# Predictions of a model fitted to DFT for materials that may not exist (not first-principles results)

We ran ML-RPBE on a (101̄2) slab of MgFe₂ (P6₃/mmc, No. 194) and found that its DFT-RPBE adsorption energy E_ads of N is -0.96 eV.

When the (120) surface of Y13HfSn7S7 (P-1) is calculated with ML-RPBE, the DFT-RPBE adsorption energy E_ads of H is -0.10 eV.

When a (100) slab of Pt₃Te₄ (C2/m, No. 12) is calculated with ML-RPBE, the CO adsorption energy using the revised PBE functional of Hammer, Hansen and Nørskov is -0.14 eV.

When a (211) slab of Zr₄Co₃Cu (Pmm2, No. 25) is calculated with an ML model of the study of adsorption in HSE06 (starting from r2SCAN's structures), the F adsorption energy (HSE06) is -2.36 eV.

We ran ML-RPBE on a (112̄2) slab of Ti₅Ru₃O (P6₃/mcm, No. 193) and found that its CO adsorption energy using the revised PBE functional of Hammer, Hansen and Nørskov is -2.21 eV.

We ran an ML model of the study of adsorption in HSE06+D4 (starting from r2SCAN's structures) on the (100) surface of Mn4B2CN (P-43m) and found that its ΔE_ads(OH) at the HSE06-D4 level is -0.76 eV.

We ran ML-RPBE on a (101̄0) slab of AgNi₄Cu (P6̄m2, No. 187) and found that its DFT-RPBE adsorption energy E_ads of C is 2.08 eV.

We ran ML-RPBE on a (141) slab of Pa₂CuAu₃ (Imm2, No. 44) and found that its DFT-RPBE adsorption energy E_ads of N is -1.86 eV.

We ran ML-RPBE on a (101̄1) slab of Ba₂RuHg₃ (R3̄m, No. 166) and found that its DFT-RPBE adsorption energy E_ads of N is 0.46 eV.

When a (130) slab of Na₂S·5H₂O (Cmcm, No. 63) is calculated with an ML model of the study of adsorption in HSE06+D4 (starting from r2SCAN's structures), the H adsorption energy (HSE06+D4) is 0.86 eV.

We ran an ML model of the study of adsorption in HSE06 (starting from r2SCAN+rVV10's structures) on the (130) surface of LiMgAlP2 (I-4) and found that its C adsorption energy (HSE06) is 4.03 eV.

When a (001) slab of Sr₆Ag₅ (I4/mmm, No. 139) is calculated with an ML model of the study of adsorption in HSE06 (starting from r2SCAN's structures), the E_ads of H₂O (HSE06) is -0.66 eV.

We ran ML-RPBE on the (01-18) surface of Nd3Th8 (R-3m) and found that its DFT-RPBE adsorption energy E_ads of H is -0.72 eV.

We ran ML-r²SCAN on a (101̄0) slab of Ti₃N₂ (R3̄c, No. 167) and found that its Ead of H using r²SCAN is -1.22 eV.

When the (110) surface of CaZn2Ga6 (P4/mmm) is calculated with ML-RPBE, the DFT-RPBE adsorption energy E_ads of N is 0.30 eV.

When a (103) slab of BaAuSi₂Ge (I4mm, No. 107) is calculated with ML-RPBE, the DFT-RPBE adsorption energy E_ads of H is -0.27 eV.